an ML model of the study of a defect (r2SCAN, against HSE06's band edges, with one trapped carrier's self-interaction removed) gives the point defect Sb_Si in KSi₂P₃ (space group C2/c, monoclinic) (remark: further charges may be stable) a defect's formation energy in mid-gap, under the growth that favours it of 1.20 eV.

ML-r²SCAN gives V₁₇CoSi₃₆ (space group P4/mmm, tetragonal) an energy of formation of -0.45 eV per atom.